Machine-learning estimates, not calculations

Fm-3m Co2MnAl(110) on R-3m BaGeF6(11-20) | ML-predicted r²SCAN+rVV10 (remark: this method failed a lab check: work of separation) | work of separation 0.57 J/m²
monoclinic Hf2Te (001)/cubic YB12 (100) interface | ML-predicted r²SCAN+rVV10 | work of separation 1.79 J/m²
orthorhombic PtGe (001)/orthorhombic IrGe (011) interface | ML-predicted r²SCAN+rVV10 | work of separation 3.11 J/m²
cubic Ir (111)/cubic TiIr3 (110) interface | ML-predicted r²SCAN+rVV10 | work of separation 5.01 J/m²